## orthorhombic HfSnO4 in Pca21, N incorporated on the O sublattice
ML-r²SCAN with HSE06 band edges results
remark: further charges may be stable
E(-1/0) - E_VBM: 2.57 eV

## monoclinic Ba6Cu5O15 in C2
ML-r²SCAN results
E_f: -1.76 eV per atom

## tetragonal MgFeGaO4 in P4122
ML-r²SCAN+U results
remark: without LO-TO splitting
highest Γ-point phonon frequency: 709 cm⁻¹

## melt-quenched amorphous Sn–Si (21 at.% Sn and 79 at.% Si)
ML-r²SCAN+D3 results
remark: a learned potential made the glass
energy of formation per atom: -0.32 eV per atom

## monoclinic Sr2VCl6 in C2/m
ML-r²SCAN+U+rVV10 results
average electron effective mass: 3.7 m_e

## cubic Cu3VS4 in P-43m, antisite Cu on the vanadium sublattice
ML-r²SCAN with HSE06 band edges results
remark: further charges may be stable
E(0/+1) - E_VBM: 0.33 eV

## Ba3Bi2FeO9 in P-3m1
ML-r²SCAN+U results
remark: without LO-TO splitting
highest Γ-point phonon frequency: 587 cm⁻¹

## CuNb2Si2 in P4/mbm, (102) surface
ML-r²SCAN results
WF: 4.49 eV

## rhombohedral Zn3In2S6 in R3, In monovacancy, in the growth regime where the defect forms most readily
ML-r²SCAN+rVV10 with HSE06 band edges results
remark: further charges may be stable
energy of defect formation with the Fermi level at the gap centre: 2.44 eV

## tetragonal Al2TeO2 in I41md
ML-r²SCAN+rVV10 results
shear modulus of elasticity: 39.6 GPa

## PtCoO2 (0001)/RbBaF3 (100) [Pm-3m]
ML-r²SCAN+rVV10 results
remark: this method failed a lab check
separation work: 1.17 J/m2

## amorphous Co54Ti46 oxynitride with 11% N
ML-r²SCAN with HSE06's shift results
remark: a learned potential made the glass; this method failed a lab check
predicted Tauc gap: 3.57 eV

## RhSnAs in P21/c, (100) surface
ML-r²SCAN results
WF: 4.61 eV

## orthorhombic Ta2Co4Cu2IrW3 in Imm2
ML-r²SCAN results
predicted bandgap: 0.00 eV

## monoclinic Ba2Ir3SbO12 in C2
ML-r²SCAN results
total (electronic + ionic) dielectric constant: 21.6

## KTa0.75Nb0.25O3–SrTiO3 heterointerface, (001) orientation, at the in-plane lattice constant of SrZr0.25Ti0.75O3
an ML model of a dielectric-dependent hybrid + SOC results
remark: this method failed a lab check
band offset VBM(KTa0.75Nb0.25O3) − VBM(SrTiO3): -0.38 eV

## triclinic ScCo9Cu2PdRh in P-1
ML-r²SCAN results
predicted bandgap: 0.00 eV

## melt-quenched amorphous Si0.803C0.197:H (29 at.% H, ρ = 1.875 g/cm³)
ML-r²SCAN+rVV10 results
remark: a learned potential made the glass
ΔE_form: 0.19 eV per atom

## Co3Pd on amorphous ZrO2
ML-r²SCAN results
remark: a learned potential made the glass
unrelaxed W_ad: 1.48 J/m2

## melt-quenched amorphous Ge–As–Se–S (12 at.% Ge, 15 at.% As, 16 at.% Se and 57 at.% S)
ML-r²SCAN with HSE06's shift results
remark: a learned potential made the glass; this method failed a lab check
predicted Tauc gap: 2.18 eV

## cubic LaNiSb in F-43m
ML-r²SCAN results
remark: without LO-TO splitting
highest Γ-point phonon frequency: 155 cm⁻¹

## orthorhombic LiPtSi in Pnma, neutral Pt monovacancy, in the platinum-rich limit
ML-r²SCAN results
formation energy: 2.57 eV

## NbN (100)/monolayer SnO
ML-r²SCAN+rVV10 with HSE06 band edges results
remark: this method failed a lab check
Φ_Bn: 1.36 eV

## amorphous Si83Ba17 oxynitride with 76% N
ML-r²SCAN+rVV10 results
remark: a learned potential made the glass
dens.: 3.50 g/cm^3

## tetragonal NdBi2O4Cl in P4/mmm, at 300 kelvin
ML-r²SCAN results
lattice thermal conductivity without isotope scattering: 5.8 W m⁻¹ K⁻¹

## trigonal Ba2Na6SrMo6O24 in P-3m1
ML-r²SCAN results
hole effective mass m_h*: 9.3 m_e

## melt-quenched amorphous aluminum hafnium magnesium oxide (Hf/(Al+Hf+Mg) = 0.34, Mg/(Al+Hf+Mg) = 0.2)
ML-r²SCAN results
remark: a learned potential made the glass
zero-frequency dielectric constant: 12.7

## monoclinic MnSi2P4 in Cm, (401)-oriented surface
ML-RPBE results
energy of adsorption of CO (GGA-RPBE): -0.76 eV

## N-doped Ni at 900 K
ML-r²SCAN results
free energy change per solute atom on segregation from the bulk to grain boundaries: -0.79 eV

## melt-quenched amorphous hafnium barium silicon oxide (Ba/(Hf+Ba+Si) = 0.29, Si/(Hf+Ba+Si) = 0.04)
ML-r²SCAN+rVV10 results
remark: a learned potential made the glass
Young's modulus (Y): 89 GPa

## melt-quenched amorphous Hf–As–Te–Se (44 at.% Hf, 9 at.% As, 41 at.% Te and 6 at.% Se)
ML-r²SCAN+rVV10 results
remark: a learned potential made the glass
dens.: 9.02 g/cm^3

## rhombohedral NaSr3RuO6 in R-3c, (01-12)-oriented surface, from the bulk band edges
ML-HSE results
ionization energy: 3.55 eV